Estimated by a model fitted to DFT

crystal & symmetry & system & method & remark & result \\
\hline
SnO & - & As_O-V_O pair, q = -1, tetragonal & ML-predicted HSE06 & - & activation energy for migration 2.3 eV \\
zinc-blende AlAs & - & nearest-neighbor pair of an extra, interstitial cobalt atom and a chlorine atom occupying an arsenic site & ML-predicted HSE06 & shallow levels aren't counted & +3/+2 charge-state transition energy above the VBM 0.77 eV \\
diamond (C) & - & P at a site normally held by C next to a single Cr interstitial & estimated HSE06 & shallow levels aren't counted & energy of the +2/+1 transition below the conduction band bottom 3.07 eV \\
zircon, ZrSiO4 & - & Sb on interstitial sites [+3] & surrogate HSE06 & - & energy barrier for diffusion (excluding formation) 1.04 eV \\
HfZrO4 & Pc & Na at a site normally held by Zr next to Y substituting for Hf, an ordered alloy & surrogate HSE06 & - & energy gain upon Na_Zr(-1) + Y_Hf(-1) → Na_Zr–Y_Hf(-2) 0.09 eV \\
rutile GeO2 & P42/mnm & nearest-neighbor pair of zinc in place of one germanium atom and a Sr_Ge substitution & estimated HSE06 & - & binding energy of the pair in charge state +1 1.56 eV \\
α-quartz SiO2 & - & first-neighbour pair formed by a vacant O site and Cu at an interstitial site & surrogate HSE06 & shallow levels aren't counted & E_C − ε(+4/+3) 7.36 eV \\
α-Al2O3 & - & complex of an extra H atom between lattice sites and P substituting for O at nearest-neighbour separation & ML-HSE06 & - & binding energy (attraction positive) for P_O(+5) + H_i(+1) → P_O–H_i(+6) -1.29 eV \\
Ge & Fd-3m & Hf interstitial in charge state 0, diamond-cubic & ML-HSE06 & - & rate-limiting migration barrier 1.8 eV \\
zircon-type HfSiO4 & - & single Hf interstitial in the first coordination shell of the Co interstitial & ML-HSE06 & - & binding energy, neutral complex from neutral partners 1.53 eV \\
bulk 2H-MoS2 & - & W_Mo substitutional defect and Ge on the Mo sublattice side by side & ML-predicted HSE06 & shallow levels aren't counted & E(0/-1) − E_VBM 0.23 eV \\
Sc2O3 & - & As on the O site paired with a O vacancy with charge -1, bixbyite & ML-r2SCAN & - & long-range migration barrier 2.97 eV \\
bulk 2H-WS2 & - & complex of Te at a site normally held by S and Mg substituting for W at nearest-neighbour separation & ML-HSE06 & - & binding energy of the neutral pair 0.84 eV \\
wurtzite GaN & - & nearest-neighbour pair of a single O interstitial and Y substituting for Ga & ML-HSE06 & - & pair binding energy at total charge +1 0.53 eV \\
crystalline InGaZnO4, with Ga and Zn ordered in rows & - & Sn on In's site next to interstitial H & ML-HSE06 & - & binding energy at E_F = the valence band's top -0.39 eV \\
cubic BN & - & Si on the N sublattice and a single Ga atom replacing B on neighbouring sites & ML-HSE06 & shallow levels aren't counted & energy of the +2/+1 transition above the valence band top 1.25 eV \\